Ni3Ag2Br8 (C2/m) was studied in ML-r²SCAN and HSE06, where its max. polar LO freq. equals 221 cm^-1.
Bi2O6Na4 (C2/m) was studied in ML-r²SCAN and r²SCAN+rVV10, where its max. polar LO freq. equals 567 cm^-1.
TaAc3Na7O10 (I212121) was studied in ML-r²SCAN, where its max. polar LO freq. equals 613 cm^-1.
SeO (P212121) was studied in ML-r²SCAN and r²SCAN+rVV10, where its max. polar LO freq. equals 785 cm^-1.
Within ML-r²SCAN and PBEsol+U, V2ZnS4 (C2/m) is found to have a max. polar LO freq. of 398 cm^-1.
Ca3Al2O6 (R-3c) was studied in ML-r²SCAN, where its max. polar LO freq. equals 899 cm^-1.
Within ML-r²SCAN+rVV10 and r²SCAN, Cs2Te2 (Pbam) is found to have a max. polar LO freq. of 145 cm^-1.
Within ML-r²SCAN and r²SCAN+rVV10, GaHgCl3 (P21) is found to have a max. polar LO freq. of 377 cm^-1.
InTl2GdTe2O2 (P1) was studied in ML-r²SCAN and r²SCAN+rVV10, where its max. polar LO freq. equals 515 cm^-1.
thallium manganese fluoride (TlMnF3) (Pm-3m) was studied in ML-r²SCAN+U and HSE06, where its max. polar LO freq. equals 448 cm^-1.
V2InBiO8 (P-3m1) was studied in ML-r²SCAN, where its max. polar LO freq. equals 986 cm^-1.
Within ML-r²SCAN, AgLaOSe (P4/nmm) is found to have a max. polar LO freq. of 515 cm^-1.
Within ML-r²SCAN+U and HSE06, Mg2LiO2F (P-3m1) is found to have a max. polar LO freq. of 743 cm^-1.
Within ML-r²SCAN, Y2SrMg3Sb2O12 (R3) is found to have a max. polar LO freq. of 751 cm^-1.
MoW2Cl6 (Cmce) was studied in ML-r²SCAN+rVV10 and r²SCAN, where its max. polar LO freq. equals 336 cm^-1.
Zn2TeS (P-4m2) was studied in ML-r²SCAN and r²SCAN+rVV10, where its max. polar LO freq. equals 303 cm^-1.
TlGe2BiSe3O3 (P3m1) was studied in ML-r²SCAN+rVV10 and r²SCAN, where its max. polar LO freq. equals 797 cm^-1.
CrCoRb2Se4 (P21) was studied in ML-r²SCAN+rVV10 and r²SCAN, where its max. polar LO freq. equals 337 cm^-1.
Within ML-r²SCAN, Mo2YSbO9 (C2/c) is found to have a max. polar LO freq. of 986 cm^-1.
Within ML-r²SCAN+rVV10 and r²SCAN, Mo3AtSe7 (P-6m2) is found to have a max. polar LO freq. of 340 cm^-1.
SrAl2H8 (Pbcn) was studied in ML-r²SCAN, where its max. polar LO freq. equals 1977 cm^-1.
Within ML-r²SCAN+U and HSE06, dichromium pentoxide (Cr2O5) (Cmcm) is found to have a max. polar LO freq. of 1158 cm^-1.
Within ML-r²SCAN, TiCa2GeO6 (Fm-3m) is found to have a max. polar LO freq. of 814 cm^-1.
ErLiS2 (R-3m) was studied in ML-r²SCAN, where its max. polar LO freq. equals 357 cm^-1.